crystal & method & remark & result \\
\hline
InAs1−xPx (x = 0.5625)–InxAl1−xAs (x = 0.9375) heterointerface on a (001) Ge substrate & ML-HSE06 + SOC & this method failed a lab check & ΔE_c (In0.9375Al0.0625As relative to InAs0.4375P0.5625) -0.2 eV \\
InxGa1−xAs (x = 0.5625)–In0.5Ga0.5As0.875Sb0.125 heterointerface on a (001) Al0.0625Ga0.9375Sb substrate & ML-HSE06 + SOC & this method failed a lab check & ΔE_c (In0.5Ga0.5As0.875Sb0.125 relative to In0.5625Ga0.4375As) 0.0 eV \\
InxAl1−xAs (x = 0.75)–InxAl1−xP (x = 0.875) heterointerface on a (110) InP substrate & ML-HSE06 + SOC & this method failed a lab check & ΔE_c (In0.875Al0.125P relative to In0.75Al0.25As) 0.2 eV \\
In0.3125Al0.5Ga0.1875As0.0625P0.9375/In0.625Al0.3125Ga0.0625P on GaAs(001) & ML-HSE06 + SOC & this method failed a lab check & ΔE_c (In0.625Al0.3125Ga0.0625P relative to In0.3125Al0.5Ga0.1875As0.0625P0.9375) 0.2 eV \\
AlSb–In0.6875Al0.3125As0.75Sb0.25 heterointerface on a (001) GaAs0.1875Sb0.8125 substrate & ML-HSE06 + SOC & this method failed a lab check & ΔE_c (In0.6875Al0.3125As0.75Sb0.25 relative to AlSb) -0.8 eV \\
ZnTe–ZnxMg1−xTe (x = 0.6875) heterointerface on a (001) InP substrate & ML-HSE06 + SOC & this method failed a lab check & ΔE_c (Zn0.6875Mg0.3125Te relative to ZnTe) -0.1 eV \\
InxGa1−xAs (x = 0.125)–In0.3125Al0.6875As0.3125P0.6875 heterointerface on a (110) GaAs substrate & ML-HSE06 + SOC & this method failed a lab check & ΔE_c (In0.3125Al0.6875As0.3125P0.6875 relative to In0.125Ga0.875As) 0.2 eV \\
In0.1875Al0.6875Ga0.125N–AlxGa1−xN (x = 0.5625) heterointerface on a (0001) GaN substrate & ML-HSE06 + SOC & this method failed a lab check & ΔE_c (Al0.5625Ga0.4375N relative to In0.1875Al0.6875Ga0.125N) 0.4 eV \\
AlAs–AlxGa1−xAs (x = 0.625) heterointerface on a (001) In0.8125Al0.1875P substrate & ML-HSE06 + SOC & this method failed a lab check & ΔE_c (Al0.625Ga0.375As relative to AlAs) 0.2 eV \\
Al0.5Ga0.5Sb/AlAs0.5Sb0.5 on GaSb(001) & ML-HSE06 + SOC & this method failed a lab check & ΔE_c (AlAs0.5Sb0.5 relative to Al0.5Ga0.5Sb) -0.3 eV \\
In0.5625Ga0.4375As0.875P0.125–CdS1−xSex (x = 0.75) heterointerface on a (001) InP substrate & ML-HSE06 + SOC & this method failed a lab check & ΔE_c (CdS0.25Se0.75 relative to In0.5625Ga0.4375As0.875P0.125) 0.0 eV \\
Zn0.6875Cd0.3125S0.75Se0.25–AlAs heterointerface on a (001) GaAs substrate & ML-HSE06 + SOC & this method failed a lab check & ΔE_c (AlAs relative to Zn0.6875Cd0.3125S0.75Se0.25) 0.4 eV \\